Machine-learning estimates, not calculations

| crystal | theory | remark | interface separation energy [J/m2] |
|---|---|---|---|
| Cu2CdSiTe4 (001) (I-42m)/SnF3 (100) (Fm-3m) interface | ML-estimated r2SCAN+rVV10 | - | 0.41 |
| LaNi2 (111) (Fd-3m)/Sr4P2O (101) (I4/mmm) interface | ML-estimated r2SCAN+rVV10 | this method failed a lab check: work of separation | 1.28 |
| Pm-3m YZn(100) on Fm-3m TaC(100) | ML-estimated r2SCAN+rVV10 | - | 2.67 |
| YB4 (100) (P4/mbm)/HoAs (100) (Fm-3m) interface | ML-estimated r2SCAN+rVV10 | - | 1.49 |
| Nb4O5 (201) (P42/nmc)/ScVO4 (100) (I41/amd) interface | ML-estimated r2SCAN+rVV10 | this method failed a lab check: work of separation | 1.73 |
| AlP (111)A (F-43m)/Na2S (111) (Fm-3m) interface | ML-estimated r2SCAN+rVV10 | - | 0.69 |
| LaSn3 (111) (Pm-3m)/CoSi2 (111) (Fm-3m) interface | ML-estimated r2SCAN+rVV10 | - | 2.07 |
| TiSi (210) (Pnma)/BaNiO3 (11-20) (P63/mmc) interface | ML-estimated r2SCAN+rVV10 | this method failed a lab check: work of separation | 2.25 |